Estimated by a model fitted to DFT

| Formula | Functional | Remark | Result |
|---|---|---|---|
| Fe3O4(110) on a TiAl(110) substrate | ML-estimated r2SCAN+rVV10 | - | interface separation energy 2.94 J/m^2 |
| Y2BiO2(101) on an Yb(110) substrate | ML-estimated r2SCAN+rVV10 | - | interface separation energy 1.81 J/m^2 |
| Pm-3m Cu3Au(100) on I41/amd Mg2NF(001) | ML-estimated r2SCAN+rVV10 | this method failed a lab check: work of separation | interface separation energy 1.45 J/m^2 |
| In(101) on Mo2N(101) (anti-anatase structure) | ML-estimated r2SCAN+rVV10 | this method has passed no lab check, and failed one on pairs that react | work of interfacial separation per unit area 2.19 J/m^2 |
| Cu6Sn5(110) on a Ca3BN3(110) substrate | ML-estimated r2SCAN+rVV10 | this method failed a lab check: work of separation | interface separation energy 1.31 J/m^2 |
| Pt(111)/Ti-terminated Ti5Si3(0001) interface | ML-estimated r2SCAN+rVV10 | this method has passed no lab check, and failed one on pairs that react | work of interfacial separation per unit area 5.46 J/m^2 |
| P63/mcm Zr5Si3(0001) on Cmcm ScGe(001) | ML-estimated r2SCAN+rVV10 | - | interface separation energy 2.43 J/m^2 |
| VN(100) on a SrMg(100) substrate | ML-estimated r2SCAN+rVV10 | - | interface separation energy 1.53 J/m^2 |
| TaNi3(010) on a monoclinic MoO2(10-1) substrate | ML-estimated r2SCAN+rVV10 | - | interface separation energy 2.77 J/m^2 |
| TiAl3(112) on a Sn(100) substrate | ML-estimated r2SCAN+rVV10 | - | interface separation energy 1.72 J/m^2 |
| NbP(101) on a PtGe2(010) substrate | ML-estimated r2SCAN+rVV10 | - | interface separation energy 2.29 J/m^2 |
| Sb2Te(0001) on a TiAl3(101) substrate | ML-estimated r2SCAN+rVV10 | - | interface separation energy 1.43 J/m^2 |
| rhombohedral CuAlO2(01-12) on a BaSrTi2O6(110) [perovskite (100)] substrate | ML-estimated r2SCAN+rVV10 | - | interface separation energy 1.67 J/m^2 |
| TaRu(101) on a HfSi(110) substrate | ML-estimated r2SCAN+rVV10 | - | interface separation energy 3.54 J/m^2 |
| I4/mmm NbGa3(001) on Pm-3m TiRu(100) | ML-estimated r2SCAN+rVV10 | - | interface separation energy 4.04 J/m^2 |
| Co2MnSi(111) on a NiGe(101) substrate | ML-estimated r2SCAN+rVV10 | - | interface separation energy 4.03 J/m^2 |